tetragonal Al2B2CuF2O6 (space group I41/amd, No. 141), V_F defect; ML-DFT-HSE06 (remark: further charges may be stable); (0/-) CTL above the VBM 4.49 eV
SiGe (001) with a Ti5Te4 overlayer; ML-DFT-r2SCAN; energy per unit interface area 0.65 J/m^2